Output of a DFT surrogate for known or invented materials (not simulated directly):

ML-HSE06 with spin–orbit coupling predicts that the ZnS0.25Se0.75/GaAs interface on In0.3125Ga0.6875P(001) (remark: this method failed a lab check) has a conduction band offset (GaAs relative to ZnS0.25Se0.75) of -0.1 eV.